Within ML-r2SCAN, the (110) surface of Rh2GaSn (space group P4/mmm) is found to have an E_surf of 0.87 J/m2.
Within ML-RPBE, the (001) surface plane of Np3As5S (space group Pmmn) is found to have a ΔE_H (RPBE) of 0.16 eV.